Estimates, from a fitted model

For each compound: ML-estimated band gap E_g [eV]; ML-estimated linear expansion coefficient [10⁻⁶/K]; ML-estimated mean atomic volume [Å³/atom]; ML-estimated Debye temperature [K]
K5GeSb3, 0.90 31 36.5 171
VLa2ZnO6, 1.06 12 12.18 403
Tl2Bi11S2O25, 3.03 14 15.61 224
Sr2ZnO2Cu1.98Ni0.02Se2, 2.18 16 16.85 262
PRhS, 1.38 6.6 14.99 504
InSb0.49As0.51, 0.13 4.8 30.8 223
Cd0.39Mn0.61CN2, 3.42 11 12.76 354
CaMnGeS4, 2.64 11 22.7 302
Nb2Ho4Na2Li2O13, 4.31 13 12.47 423
Rb12Sb4Se13, 2.21 30 37.2 137
Li2SeWO6, 4.36 23 12.17 332
Sr4P4Si, 1.61 13 26.8 306
Re3Eu6Nd4O21, 1.57 7.1 13.81 372
Hg7AuTe6Cl5 (P-1), 1.79 25 29.5 124
VK3Se4, 1.82 32 31.2 159
Cs3Yb1.1Bi0.9Cl9, 2.88 27 32.8 149
In2MnNa10Te10, 1.83 24 32.3 153
Ga2LaC6N11, 4.10 12 15.04 345
Sn0.001Pb0.4S1.599, 1.78 18 24.5 181
BeGa2Se4, 2.96 9 22.2 291
RhTiSb, 1.44 9 18.61 332
Cs11V6Lu3Co2O28, 2.18 17 18.59 256
Ba2MgGe0.08Si1.92O7, 6.58 11 15.04 421
Ba0.05Pb0.95O1.968, 1.70 5.2 14.12 291